Rough figures, taken from calculations and perturbed at random.

Within the approximate r2SCAN approximation, the upper-bound migration barrier for 3D percolation for N migration by the vacancy mechanism in La2O3 (P-3m1, hexagonal, on O's site, paired with a vacancy of O, charge +1) takes the value 0.86 eV.
For Ga-vacancy-assisted migration of Ga-site Zr in β-Ga₂O₃ (q=-2) (remark: r2SCAN's barrier changed by -0.36 eV from the smaller supercell to the larger, so it may not be converged in the cell's size), the upper-bound migration barrier for 3D percolation expected from approximate r2SCAN is about 3.66 eV.
Approximate r2SCAN predicts the upper-bound migration barrier for 3D percolation for P interstitial migration in hexagonal La₂O₃ (q=-1) to be about 1.43 eV.
The upper-bound migration barrier for 3D percolation obtained with approximate r2SCAN for Fe migration by the interstitial mechanism in AlN (P63mc, wurtzite, charge +2) (remark: At the highest saddle the closed shell isn't the lowest electronic state; If the spin changes on the way, to 4 unpaired electrons, the barrier in r2SCAN could be as low as 1.30 eV; In HSE06 the form with 4 unpaired electrons is 0.10 eV lower, and its own barrier is 1.11 eV; If the spin changes on the way, to 2 unpaired electrons, the barrier in r2SCAN in the smaller cell could be as low as 1.97 eV) is 4.04 eV.
The approximate r2SCAN result for the upper-bound migration barrier for 3D percolation of Br interstitial migration in ordered ferroelectric HfZrO₄ (q=-1) (remark: In r2SCAN a form with the displaced host atom further from the guest, or the host further rearranged, lies up to 0.6 eV below the lowest compact form) is about 2.13 eV.
In the case of Ge interstitial migration in α-quartz SiO₂ (q=0) (remark: r2SCAN's barrier changed by +0.38 eV from the smaller supercell to the larger, so it may not be converged in the cell's size; The lowest form's or the saddle's largest moves, in the smaller cell and then in HSE06, add up to over 0.8 Å, so HSE06's value is less sure), the upper-bound migration barrier for 3D percolation from approximate r2SCAN is about 0.91 eV.
Result for Ag migration by the interstitial mechanism in SiO2 (P3221, α-quartz, charge 0, unpaired electrons: 1) (remark: The lowest form's or the saddle's largest moves, in the smaller cell and then in HSE06, add up to over 0.8 Å, so HSE06's value is less sure), approximate r2SCAN level, upper-bound migration barrier for 3D percolation: 1.30 eV.
What does approximate r2SCAN give for the upper-bound migration barrier for 3D percolation of C interstitial migration in polar orthorhombic HfO₂ (q=-2)? 2.27 eV.
If you need the upper-bound migration barrier for 3D percolation for Ga migration by the interstitial mechanism in BeO (P63mc, wurtzite, charge +1), approximate r2SCAN gives about 1.89 eV.
